Output of a DFT surrogate for known or invented materials

ML-HSE06 predicts that MnBi$_2$NaO$_6$ (R3) has a high-frequency dielectric constant ε$_∞$ of 6.52.

ML-r2SCAN predicts that Dy8Y8ReW7O48 (C2/c) has a high-frequency dielectric constant ε$_∞$ (r2SCAN) of 4.81.

ML-r2SCAN gives AgBSe$_2$ (P2$_1$) a high-frequency dielectric constant ε$_∞$ of 7.01.

ML-HSE06 predicts that TiZr$_2$N$_4$ (Pnma) has a high-frequency dielectric constant ε$_∞$ of 8.9.

ML-HSE06 gives LaCa$_2$AsO$_6$ (P2$_1$/c) a high-frequency dielectric constant ε$_∞$ of 3.72.

ML-HSE06 gives VSr$_2$RbP$_2$S$_2$O$_{16}$ (C2/c) a high-frequency dielectric constant ε$_∞$ of 2.63.

ML-r2SCAN gives GaAlMg$_4$F$_{14}$ (C2/c) a high-frequency dielectric constant ε$_∞$ (r2SCAN) of 1.97.

ML-r2SCAN gives CsTh$_2$Se$_3$O$_{12}$ (C2/c) a high-frequency dielectric constant ε$_∞$ of 3.32.